γ-Bi₂MoO₆ (110)/rock-salt KI (110) stack by ML-r2SCAN+rVV10 (remark: this method failed a lab check) → work of separation 0.40 J/m²
melt-quenched amorphous Ta₀.₅₃Sn₀.₄₇O₂.₂₆₅ by ML-r2SCAN+rVV10 (remark: a learned potential made the glass) → Young's modulus 107 GPa
In0.6875Al0.0625Ga0.25As/GaP0.25Sb0.75 on In0.5Al0.5As(001) by ML-HSE06 with spin–orbit coupling (remark: this method failed a lab check) → electron barrier from the first layer into the second 0.78 eV
Pt₄AuIn(101) surface (P2₁/m) by ML-DFT (r2SCAN) → work function 5.11 eV
ZrSi₂O₆ (Cmcm) by an ML model of an optimally tuned hybrid → predicted band gap 8.33 eV
I4/mmm NbGa3(001) on R-3c Cr2O3(10-11) by ML-r2SCAN+rVV10 with HSE06 band edges (remark: this method failed a lab check) → electron barrier 1.84 eV
Mg₂GeO₄ (magnesium orthogermanate) (Fd3̄m), Al_Ge by ML-hybrid DFT (HSE06) (remark: further charges may be stable) → transition level above valence band (0/-1) 1.13 eV
MgGeO3 (Pbca), Sb on Ge's site, in the growth that favours it most by ML-r2SCAN with HSE06 band edges (remark: further charges may be stable) → formation energy with Fermi level in mid gap 1.08 eV
La₃RuRh₂Ge₃ (Amm2) by ML-DFT (r2SCAN) → energy of formation -0.88 eV per atom
AlP (aluminum monophosphide) (F4̄3m), (110) face, from the bulk band edges by ML-hybrid DFT (HSE06) → ionization potential 6.19 eV
MgCdSn2As4 (I-4), P on As's site by ML-DD-RSH-CAM (remark: further charges may be stable) → transition level above valence band (0/-1) 1.33 eV
HoNi4B (P6/mmm) by ML-r2SCAN, quasi-harmonic to first order → mean linear thermal expansion at 300 K by r2SCAN 10.0 10⁻⁶/K
Ba₀.₅Ca₀.₅Hf₀.₂₅Ti₀.₇₅O₃/KNb₀.₇₅Ta₀.₂₅O₃ interface, pseudomorphic on BiScO₃(001) by an ML model of a dielectric-dependent hybrid with spin–orbit coupling (remark: this method failed a lab check) → electron barrier from the first layer into the second -0.55 eV
TiNb₃ (I4/mmm), Nb_Ti + Ti_Nb antisite pair, charge: 0 by ML-DFT (r2SCAN) → energy to exchange two nearby atoms -0.05 eV
YPt2 on CdZnTe2(001) by ML-DFT (r2SCAN) → interface energy 0.30 J/m²
MgZn₅Ti₁₂O₃₀ (Pm) by ML-r2SCANh → static permittivity 26.9
BaPdF₅ (C2/c) by ML-r2SCAN+U and HSE06 → static permittivity 7.3
LaScCo₂ (Pmma) by ML-DFT (PBEsol) → energy of formation -0.14 eV per atom
MnSnGe (P4/nmm), V_Ge×, Ge-rich by ML-DFT (r2SCAN) → defect formation energy 0.92 eV
Ba₀.₅Sr₀.₅Hf₀.₂₅Sn₀.₇₅O₃/SrSn₀.₂₅Hf₀.₇₅O₃ interface, pseudomorphic on BaSnO₃(001) by an ML model of a dielectric-dependent hybrid with spin–orbit coupling (remark: this method failed a lab check) → electron barrier from the first layer into the second 1.84 eV
TiN(001) on Nb2O5(100) (B-type pentoxide structure) by ML-r2SCAN+rVV10 with HSE06 band edges → electron barrier 0.38 eV
orthorhombic SrGd₂O₄ (001)/cubic InAs (100) stack by ML-r2SCAN+rVV10 with HSE06 band edges (remark: 4f levels left out) → valence offset (film less substrate) -2.51 eV
Pd (Fm-3m), dilute Sb solute by ML-DFT (r2SCAN) → heat of solution from its element -1.73 eV
PbBi₂Se₄ bilayer by ML-r2SCAN+rVV10 (remark: this method failed a lab check) → work of separation 0.294 J/m²
melt-quenched amorphous Nb₀.₆Mg₀.₂₉B₀.₁₁OxNy (N/(N+O) = 0.08) by ML-r2SCAN with HSE06's shift (remark: a learned potential made the glass; this method failed a lab check) → predicted Tauc gap 3.98 eV
Ga₀.₇₅Al₀.₂₅N/ZnO interface, pseudomorphic on AlN(0001) by ML-HSE06 with spin–orbit coupling (remark: this method failed a lab check) → hole barrier from the first layer into the second -0.33 eV
crystalline WTiC₂ in contact with amorphous HfO₂ by ML-DFT (r2SCAN) (remark: a learned potential made the glass; this method failed a lab check) → effective work function 4.22 eV
Ag (P63/mmc), dilute Au solute by ML-DFT (r2SCAN) → heat of solution from its element -0.05 eV
Pb₂Au₄O₈(O₂) (C2/m) by ML-hybrid DFT (HSE06) → predicted band gap 1.62 eV
galenobismutite (PbBi₂S₄) by ML-r2SCAN+rVV10 → hole mass 1.03 m_e
SrCa3Te4 (Cmmm) by ML-r2SCAN+rVV10 (remark: without LO-TO splitting) → top optical phonon 203 cm⁻¹
YSn3 on ZnO(10-10) by ML-DFT (r2SCAN) → interface energy -1.62 J/m²